Output of a DFT surrogate for materials that may not exist (not calculations).

* amorphous Sc0.8Sn0.2O1.6 on GaN: ML-r2SCAN with hybrid band edges (remark: a learned potential made the glass; this method failed a lab check) electron barrier 0.94 eV
* monoclinic BaBiO$_3$(10$\bar{1}$) grown on MAX-phase Ti$_2$AlN(10$\bar{1}$0): ML-r2SCAN+rVV10 (remark: this method failed a lab check) work of separation 2.95 J/m²
* Au$_2$RbKF$_8$ (#82): ML-r2SCAN+rVV10 hole mass 17.0 m_e
* YSrLiS$_3$ (#12): ML-r2SCAN electronic permittivity by r2SCAN 4.98
* Co$_4$MgO$_8$ (#166), one magnesium and one cobalt atom with their lattice sites swapped, charge: 0: ML-r2SCAN+U energy to exchange two nearby atoms 0.33 eV
* Mg2AlGe2P5 (C2/m): ML-r2SCAN mean electron mass 0.34 m_e
* AgCdF4 (I4/mcm): ML-HSE06 predicted band gap 3.15 eV
* Ac$_2$SiS$_5$ (#88), (001)-oriented surface: ML-r2SCAN ionization energy 5.62 eV
* HfV2O7 (P21/c), Zn on V's site: ML-HSE06 (remark: further charges may be stable) transition level above valence band (+1/0) 1.73 eV
* SnSe monolayer supported on Au(100): ML-r2SCAN+rVV10 unrelaxed work of separation 1.02 J/m²
* Au$_2$BaSbAs (#11), (11$\bar{2}$)-oriented surface: ML-r2SCAN work function 3.90 eV
* HfInAgS$_4$ (#74): ML-r2SCAN+rVV10 predicted band gap 0.94 eV
* GdIn$_3$O$_6$ (#148): ML-r2SCAN bulk modulus 158 GPa
* Ag(001)/PtSi(210) interface: ML-r2SCAN+rVV10 (remark: this method failed a lab check) work of separation 2.10 J/m²
* In$_2$SeS$_2$ (#71), point defect In$_{\mathrm{i}}$, growth conditions giving the lowest defect formation energy: ML-r2SCAN with HSE06 band edges (remark: further charges may be stable) formation energy with Fermi level in mid gap -0.78 eV
* non-crystalline ZrO$_2$-HfO$_2$-La$_2$O$_3$ (34 mol% HfO$_2$ and 6.4 mol% La$_2$O$_3$, balance ZrO$_2$): ML-r2SCAN with HSE06's shift (remark: a learned potential made the glass; this method failed a lab check) predicted Tauc gap 5.21 eV
* boron in titanium at 700 K: ML-r2SCAN free energy of segregation to grain boundaries -0.36 eV
* ScI$_2$·2H$_2$O (#15): ML-r2SCAN hole mass 1.78 m_e
* Pd$_2$CoCr$_2$Ta$_2$O$_{13}$ (#102): ML-r2SCAN+U+rVV10 shear modulus 97 GPa
* platinum in tungsten at 400 K: ML-r2SCAN free energy of segregation to grain boundaries -1.75 eV
* a-Co$_{30}$Fe$_{49}$Sn$_{21}$: ML-r2SCAN (remark: a learned potential made the glass; the modulus is about 15% above a fully relaxed glass's) Young's modulus 113 GPa
* Al$_7$C$_3$P$_3$ (#186), point defect V$_{\mathrm{C}}^{0}$, under carbon-rich conditions: ML-r2SCAN defect formation energy 2.14 eV
* amorphous Si91Sr9 oxynitride with 40% N: ML-HSE06 (remark: a learned potential made the glass) predicted gap with tail states 4.33 eV
* NiPtSnO6 (P42nm): ML-r2SCAN+U shear modulus 80 GPa